Estimated by a model fitted to DFT

Q: What does ML-predicted r²SCAN+rVV10 give for a Nb2O5(100)/cubic ZnS(110) stack?
A: The work of separation is 0.41 J/m2.

Q: What does ML-predicted r²SCAN+rVV10 give for Pm-3m Cu3Au(100) on P6/mmm BaAg5(11-21)?
A: The work of separation is 2.34 J/m2.